# ML estimates

With ML-r²SCAN+rVV10, we obtain for Tl2MoSe4 [P31m] (remark: without LO-TO splitting) a top optical phonon of 331 cm⁻¹.
Calculations on GeVB2O6 [#148] with ML-r²SCAN+U (remark: without LO-TO splitting) yield a top optical phonon of 1256 cm⁻¹.
Calculations on YSbP2O8 [#11] with ML-r²SCAN+U (remark: without LO-TO splitting) yield a top optical phonon of 1197 cm⁻¹.
With ML-r2SCAN meta-GGA, we obtain for ZnAg2O4 [#70] (remark: without LO-TO splitting) a top optical phonon of 612 cm⁻¹.
Calculations on HgMg2SrAs2Cl2O8 [#15] with ML-r2SCAN meta-GGA (remark: without LO-TO splitting) yield a top optical phonon of 881 cm⁻¹.
Calculations on Ag3POS3 [#36] with ML-r2SCAN meta-GGA (remark: without LO-TO splitting) yield a top optical phonon of 952 cm⁻¹.
With ML-r2SCAN meta-GGA, we obtain for calcium titanium phosphate [#148] (remark: without LO-TO splitting) a top optical phonon of 1238 cm⁻¹.
Calculations on Cu6Cd3Ti2P3O22 [#2] with ML-r²SCAN+U (remark: without LO-TO splitting) yield a top optical phonon of 1044 cm⁻¹.
With ML-r2SCAN meta-GGA, we obtain for VGaBa2N4 [#36] (remark: without LO-TO splitting) a top optical phonon of 862 cm⁻¹.
Calculations on LiBrO4·H2O [#15] with ML-r2SCAN meta-GGA (remark: without LO-TO splitting) yield a top optical phonon of 3500 cm⁻¹.
With ML-r2SCAN meta-GGA, we obtain for MgSiP2 [P-4m2] (remark: without LO-TO splitting) a top optical phonon of 479 cm⁻¹.
Calculations on TmRbS2 [#166] with ML-r²SCAN+rVV10 (remark: without LO-TO splitting) yield a top optical phonon of 285 cm⁻¹.
Calculations on Ba8Y3Ni3Ge2Bi5 [#99] with ML-r2SCAN meta-GGA (remark: without LO-TO splitting) yield a top optical phonon of 229 cm⁻¹.
With ML-PBEsol+U, we obtain for Cu5Co5Nb6Ta4S14O21 [#2] (remark: without LO-TO splitting) a top optical phonon of 826 cm⁻¹.
Calculations on PdPt2Sb [#194] with ML-r2SCAN meta-GGA (remark: without LO-TO splitting) yield a top optical phonon of 195 cm⁻¹.
With ML-r2SCAN meta-GGA, we obtain for IrMgBa3O6 [#143] (remark: without LO-TO splitting) a top optical phonon of 629 cm⁻¹.